Surrogate-model predictions

Pm-3m NbO(100) on I-4 ZnAl2Te4(100)
functional: ML-r2SCAN+rVV10
remark: this method failed a lab check: work of separation
work of separation: 1.6 J/m2

CuAl(001) covered by PtAl(111)
functional: ML-r2SCAN+rVV10
work of separation: 3.5 J/m2